compound & symmetry & case & method & result \\
\hline
stillwellite-type BaBAsO$_{5}$ & - & (10$\bar{1}$0)-oriented surface, from the bulk band edges & ML-r2SCAN & electron affinity χ 2.67 eV \\
tetragonal Ag$_{2}$BiCa$_{2}$ & P4/mbm & - & ML-r2SCAN & reflectance R(λ$_{dip}$) 48.4 % \\